Learned estimates of DFT results.

ML-r2SCAN predicts that the (101) surface of Ag2CdSiSe4 in I-4 has a γ$_{surf}$ of 0.29 J/m^2.
ML-r2SCAN gives the (310) surface plane of tetragonal intermetallic K$_2$AuSn in I$\bar{4}$2m, No. 121 a γ$_{surf}$ of 0.23 J/m^2.
ML-PBEsol gives the (30-1) surface of HfTi2V3 in C2/m a γ$_{surf}$ of 2.14 J/m^2.
ML-r2SCAN predicts that the (110) surface of HgHfO3 in Pnma has a γ$_{surf}$ of 1.09 J/m^2.
ML-r2SCAN gives the (0001) surface plane of trigonal rubidium thallium protactinium bromide (RbTlPaBr$_6$) in P$\bar{3}$1c, No. 163 a γ$_{surf}$ of 0.06 J/m^2.
ML-r2SCAN gives the (201) surface plane of cubic selenium trioxide in P2$_1$3, No. 198 a γ$_{surf}$ of 0.15 J/m^2.
ML-r2SCAN+rVV10 predicts that the (114) surface plane of tetragonal ordered Mg$_{0.25}$Cd$_{0.75}$Te in P$\bar{4}$m2, No. 115 has a γ$_{surf}$ of 0.41 J/m^2.
ML-r2SCAN predicts that the (110) surface plane of monoclinic intermetallic Sr$_6$Au$_3$Zn in P2$_1$/m, No. 11 has a γ$_{surf}$ of 0.49 J/m^2.
ML-r2SCAN gives the (30$\bar{3}$1) surface plane of hexagonal intermetallic KPd$_2$In$_3$ in P6/mmm, No. 191 a γ$_{surf}$ of 0.64 J/m^2.
ML-r2SCAN predicts that the (001) surface plane of monoclinic bismuth copper ruthenium oxide (BiCu$_2$RuO$_6$) in Pm, No. 6 has a γ$_{surf}$ of 0.63 J/m^2.
ML-r2SCAN+rVV10 predicts that the (100) surface plane of tetragonal ordered CdTe$_{0.6}$Se$_{0.4}$ in I$\bar{4}$m2, No. 119 has a γ$_{surf}$ of 0.40 J/m^2.
ML-r2SCAN predicts that the (10$\bar{1}$2) surface plane of trigonal Zr$_5$C$_4$Cl$_2$ in P$\bar{3}$m1, No. 164 has a γ$_{surf}$ of 1.02 J/m^2.
ML-r2SCAN predicts that the (109) surface of Sr2Cu2FeO2S2 in I4/mmm has a γ$_{surf}$ of 0.73 J/m^2.
ML-PBEsol gives the (110) surface of Mg3TaN4 in Pm-3m a γ$_{surf}$ of 1.31 J/m^2.
ML-r2SCAN+rVV10 predicts that the (130) surface plane of orthorhombic zinc germanium nitride in Pbam, No. 55 has a γ$_{surf}$ of 1.94 J/m^2.
ML-r2SCAN+rVV10 predicts that the (110) surface plane of cubic intermetallic TiTa$_2$Mo in F$\bar{4}$3m, No. 216 has a γ$_{surf}$ of 2.69 J/m^2.
ML-r2SCAN gives the (120) surface plane of orthorhombic scandium magnesium antimonide (Sc$_6$Mg$_5$Sb) in Cmmm, No. 65 a γ$_{surf}$ of 1.09 J/m^2.
ML-r2SCAN gives the (001) surface plane of monoclinic zirconium silicide (Zr$_4$Si$_3$) in C2/m, No. 12 a γ$_{surf}$ of 1.89 J/m^2.
ML-LDA gives the (312) surface of SrCa2PZn2Si3 in Cmcm a γ$_{surf}$ of 1.00 J/m^2.
ML-r2SCAN+rVV10 predicts that the (10$\bar{1}$0) surface plane of hexagonal rubidium beryllium titanium selenide (Rb$_2$BeTiSe$_4$) in P$\bar{6}$2m, No. 189 has a γ$_{surf}$ of 0.25 J/m^2.
ML-r2SCAN gives the (100) surface plane of tetragonal Sc$_2$Co$_2$Pd$_2$CdIn in P4mm, No. 99 a γ$_{surf}$ of 1.52 J/m^2.
ML-r2SCAN gives the (011) surface plane of orthorhombic scandium boride (Sc$_3$B$_4$) in Immm, No. 71 a γ$_{surf}$ of 2.18 J/m^2.
ML-r2SCAN gives the (312) surface plane of orthorhombic strontium beryllium zinc silicide (Sr$_3$Be$_2$ZnSi$_3$) in Cmcm, No. 63 a γ$_{surf}$ of 0.96 J/m^2.
ML-r2SCAN+rVV10 gives the (10-11) surface of CsNa2YCl6 in R3 a γ$_{surf}$ of 0.29 J/m^2.